* hexagonal Ba3La2Sn8Te12C10 (P63/mmc, hexagonal): ML-r2SCAN+rVV10 wavelength (dip in reflectance) 508 nm
* monoclinic Sr5MgAs6Pd7Pt2 (P21/m, monoclinic): ML-r2SCAN meta-GGA wavelength (dip in reflectance) 450 nm